Estimated by a model fitted to DFT

film of tetragonal Nb4N5(001) on cubic Ca3SnO(100) / surrogate r2SCAN+rVV10 (remark: this method failed a lab check: work of separation) / W_sep 1.46 J/m^2
film of hexagonal Sc5Ge3(10-10) on tetragonal InGaP2(112) [zincblende (110)] / surrogate r2SCAN+rVV10 (remark: this method failed a lab check: work of separation) / W_sep 2.23 J/m^2
Pm-3m SrTl(110) on P63/mmc InSe(0001) / surrogate r2SCAN+rVV10 (remark: this method failed a lab check: work of separation) / W_sep 0.65 J/m^2
film of α-Co2Si(101) on hexagonal Ho(10-10) / surrogate r2SCAN+rVV10 / W_sep 4.05 J/m^2